Within ML-r²SCAN+rVV10, CsLuO2 (R-3m) is found to have a magnetization M of 0.000 μ_B/atom. Within ML-DFT (r2SCAN), Au2Ni7 (P-3m1) is found to have a cohesive energy with SOC of 4.26 eV per atom. Within ML-r²SCAN+rVV10, SrLaScTe4 (P2/m) (at a temperature of 300 K) is found to have a phonon frequency below which 50% of the heat is carried of 39.5 cm⁻¹. Ni2FeAsO6 (R3) was studied in ML-r²SCAN+U, where its splitting between the lowest CB and the next like-spin CB equals 0.04 eV. PH2O4 (P1) was studied in ML-r²SCAN+rVV10, where its mean phonon frequency equals 857 cm⁻¹. ZrSi2Mo3Ir11 (I41/amd) was studied in ML-DFT (r2SCAN), where its CIELAB lightness L* equals 82.2. fresnoite-type Rb2V3O8 was studied in ML-r²SCAN+U, where its elastic tensor component C12 equals 45 GPa. MgCa3N2Br2 (P3m1) was studied in ML-r²SCAN shifted to the HSE06 gap, where its RI at 589 nm (along c) equals 2.15.